amorphous AlZrBO$_{x}$ (Al:Zr:B = 71:18:11) / ML-DFT (r2SCAN) (remark: a learned potential made the glass) / ε$_{s}$ 10